Machine-learning estimates, not calculations

Within ML-HSE, Se on As's site next to interstitial Co in zinc-blende GaAs in F-43m is found to have a pairing energy (isolated defects minus complex) for EF at the CBM of -0.11 eV. The Y-H pair (Y_Be–H_i) in wurtzite BeO was studied in ML-predicted HSE, where its pairing energy (isolated defects minus complex) for (Y_Be-H_i)⁰ formed from Y_Be¹⁺ + H_i¹⁻ equals 1.65 eV. Interstitial N next to interstitial Ni in bixbyite In2O3 in Ia-3 was studied in surrogate HSE, where its pairing energy (isolated defects minus complex) for (N_i-Ni_i)⁴⁺ formed from N_i²⁺ + Ni_i²⁺ equals -1.35 eV. The Te-Zr pair (Te_As–Zr_In) in CuAu-I ordered GaInAs2 (an ordered alloy) was studied in estimated HSE, where its pairing energy (isolated defects minus complex) for EF at the CBM equals -0.35 eV. Within estimated HSE, the Au-C pair (Au_Ge–C_Ge) in diamond-cubic Ge in Fd-3m, #227 is found to have a pairing energy (isolated defects minus complex) for neutral pair from neutral constituents of 0.25 eV. The Zn-N pair (Zn_Si–N_i) in diamond cubic Si in Fd-3m, #227 was studied in ML-HSE, where its pairing energy (isolated defects minus complex) for EF at the VBM equals 1.5 eV. Sc on Sn's site next to interstitial K in rutile SnO2 in P42/mnm was studied in surrogate HSE, where its pairing energy (isolated defects minus complex) for (Sc_Sn-K_i)⁰ formed from Sc_Sn¹⁻ + K_i¹⁺ equals 0.7 eV. A vacancy of Si next to interstitial Cu in alpha-quartz SiO2 in P3221 was studied in ML-predicted HSE, where its pairing energy (isolated defects minus complex) for (Vac_Si-Cu_i)¹⁺ formed from Vac_Si⁰ + Cu_i¹⁺ equals 2.71 eV. The Al-N pair (Al_C–N_C) in 3C-SiC was studied in ML-predicted HSE, where its pairing energy (isolated defects minus complex) for (Al_C-N_C)²⁺ formed from Al_C¹⁺ + N_C¹⁺ equals -0.02 eV. Within ML-estimated HSE, C on O's site next to Ti on Sn's site in α-SnO in P4/nmm is found to have a pairing energy (isolated defects minus complex) for (C_O-Ti_Sn)⁴⁺ formed from C_O⁴⁺ + Ti_Sn⁰ of 0.46 eV. Na on Zn's site next to a vacancy of Se in zinc-blende ZnSe in F-43m was studied in surrogate HSE, where its pairing energy (isolated defects minus complex) for (Na_Zn-Vac_Se)¹⁻ formed from Na_Zn¹⁻ + Vac_Se⁰ equals 0.72 eV. Within ML-estimated HSE, the As-Mg pair (As_Hf–Mg_Hf) in ZrHfO4 in Pc, #7 (an ordered alloy) is found to have a pairing energy (isolated defects minus complex) for neutral pair from neutral constituents of 3.26 eV. Lu on Hf's site next to N on O's site in HfO2 in Pca21 was studied in estimated HSE, where its pairing energy (isolated defects minus complex) for (Lu_Hf-N_O)¹⁻ formed from Lu_Hf¹⁻ + N_O⁰ equals -0.11 eV. Within ML-predicted HSE, Mg on Hf's site next to interstitial Ni in HfSiO4 in I41/amd is found to have a pairing energy (isolated defects minus complex) for (Mg_Hf-Ni_i)¹⁺ formed from Mg_Hf¹⁻ + Ni_i²⁺ of 3.23 eV. Within estimated HSE, Hf on W's site next to interstitial Li in 2H-WSe2 in P63/mmc is found to have a pairing energy (isolated defects minus complex) for neutral pair from neutral constituents of 1.77 eV. Within ML-predicted HSE, the Ga-Li pair (Ga_Si–Li_Si) in Si2N2O in Cmc21, #36 is found to have a pairing energy (isolated defects minus complex) for neutral pair from neutral constituents of 1.1 eV.